Machine-learning estimates, not calculations

ML-estimated r2SCAN run on 4H-SiC, substitutional As on the C sublattice diffusing with a C vacancy in the -2 charge state finished: energy barrier for diffusion (excluding formation) = 3.36 eV
surrogate HSE06 run on α-Al2O3, Mg substituting for Al as a nearest neighbour of a single Sn atom replacing Al (remark: shallow levels aren't counted) finished: 0/-2 level below the conduction band minimum = 1.85 eV
estimated HSE06 run on monoclinic HfO2 in P21/c, one Be atom in place of a host Hf atom paired with Fe at an interstitial site at nearest-neighbour distance (remark: shallow levels aren't counted) finished: 0/-1 level relative to the VBM = 3.23 eV
ML-estimated HSE06 run on diamond cubic Si in Fd-3m, interstitial H next to interstitial Si finished: complex binding energy, H_i(+1) + Si_i(0) → H_i–Si_i(+1) = 2.53 eV
ML-estimated HSE06 run on monoclinic ZrO2 in P21/c, Ba on the Zr sublattice and Y on the Zr sublattice on neighbouring sites finished: charge-conserving binding energy for Ba_Zr(-2) + Y_Zr(-1) → Ba_Zr–Y_Zr(-3) = -0.25 eV
surrogate HSE06 run on α-quartz SiO2 in P3221, nearest-neighbour pair of a single N interstitial and the Zr_Si substitutional defect finished: binding energy (positive if they attract) (Zr_Si(0) + N_i(+2) → Zr_Si–N_i(+2)) = 0.59 eV